Y2GeTe4 (C2/m) was studied in ML-r2SCAN+rVV10 (remark: without LO-TO splitting), where its highest Γ-point phonon frequency equals 187 1/cm.

Within ML-r2SCAN meta-GGA, HoMgNi (Cm) is found to have a modulus of rigidity of 25 GPa.

Within ML-r2SCAN meta-GGA, V2Zn3AsP3O18 (P31m) is found to have a predicted bandgap of 1.9 eV.

Na4CeVPt2Cl12 (I4_1md) was studied in ML-r2SCAN+U, where its E_form equals -1.7 eV atom⁻¹.